Zn2GeSe4 (I-42m), Ge_i migration, ion charge: 2, path: the easiest by ML-r2SCAN on a learned potential's paths -> migration barrier 0.80 eV
Sr4HfO6 (R-3c), O migration by the vacancy mechanism, charge: -2, path: the easiest by ML-r2SCAN on a learned potential's paths -> migration barrier 0.66 eV